Estimates for ideal, clean interfaces

{"formula": "V(100) on a MgWO4(010) substrate", "xc": "surrogate r2SCAN+rVV10", "remark": "this method failed a lab check: work of separation", "separation work [J/m2]": 1.93}
{"formula": "Bi(0001) on a MgAu(100) substrate", "xc": "surrogate r2SCAN+rVV10", "separation work [J/m2]": 0.94}